Estimated by a model fitted to DFT

{"compound": "monoclinic ZrO2", "space_group": "P21/c", "system": "interstitial Cr next to interstitial H", "method": "ML-predicted HSE06 hybrid DFT", "remark": "shallow levels aren't counted", "transition level ε(+1/0) measured from the VBM [eV]": 3.59}
{"compound": "theta-Al2O3", "space_group": "No. 12", "system": "complex of aluminum-site rhenium and aluminum-site germanium", "method": "surrogate HSE06 hybrid DFT", "remark": "shallow levels aren't counted", "transition level ε(+1/0) measured from the VBM [eV]": 4.87}
{"compound": "2H-MoS2", "space_group": "P63/mmc", "system": "Mg on Mo's site next to O on S's site", "method": "ML-predicted HSE06 hybrid DFT", "remark": "shallow levels aren't counted", "acceptor ionization energy (0/−1) [eV]": 0.36}
{"compound": "β-SiC", "system": "complex of hydrogen in an interstitial position and silicon-site magnesium", "method": "ML-HSE06 hybrid DFT", "remark": "shallow levels aren't counted", "transition level ε(+1/0) measured from the VBM [eV]": 0.15}